Estimates only: a machine-learned model predicted what each named method would give, and no value below is a calculation or measurement. Some random noise has been added.

For interstitial C next to interstitial W in zinc-blende SiGe (F-43m, an ordered alloy), the E_bind (isolated defects minus complex) for neutral defects expected from ML-predicted HSE06 is about 1.1 eV.
The ML-predicted HSE06 functional places the binding energy (positive if they attract) (between neutral defects) for a Ti–Cl defect pair (Ti_i–Cl_i) in hexagonal La2O3 (P-3m1) at 4.63 eV.
The predicted dopant segregation energy (best interface site relative to the semiconductor interior, negative if the interface is preferred) for a substitutional arsenic atom located at the SiGe(001)/MnSi boundary (remark: an idealized interface), using ML-predicted r²SCAN, is about -0.9 eV.
The ML-predicted HSE06 value of the Eb for neutral pair from neutral constituents (isolated defects minus complex) for the (Zn(Zr) + Agᵢ) complex in monoclinic ZrO₂ (P2₁/c) is about 5.0 eV.
ML-predicted HSE06 predicts the binding energy E_b (neutral defects, positive if bound) for the W_Si-O_i associate in silicon-I to be about 0.59 eV.
Density functional theory with ML-predicted r²SCAN puts the interface segregation energy for the Nb₃Pt/Si(110) interface with magnesium on a host lattice site (remark: an idealized interface) at -3.0 eV.
For the Nb_{i}–Cr_{Ga} center in 3C-gallium phosphide, the ML-predicted HSE06 binding energy E_b (neutral defects, energy released on pairing) is 1.9 eV.
Within the ML-predicted r²SCAN approximation, the separation energy per unit area (after relaxation, impurity kept on the side that minimizes the energy) for CuAu(101) deposited over an amount of nitrogen equivalent to 0.59 ML on V₂C(110) (remark: not checked against measurements) takes the value 1.1 J/m2.
Note on Pd on Ge's site next to interstitial F in diamond-cubic Ge (Fd-3m): binding energy E_b for neutral defects (isolated defects minus complex) with ML-predicted HSE06 is 1.5 eV.
This section concerns Br on O's site next to Cl on O's site in hexagonal La2O3 (P-3m1), whose pair binding energy (neutral defects, energy cost of separating the pair) in ML-predicted HSE06 is -1.0 eV.
Here the dopant segregation energy (best interface site relative to the semiconductor interior, negative if the interface is preferred) for an extra vanadium atom between lattice sites at the junction of WIr and SiGe(001) (remark: an idealized interface) is given by ML-predicted r²SCAN as about -2.3 eV.
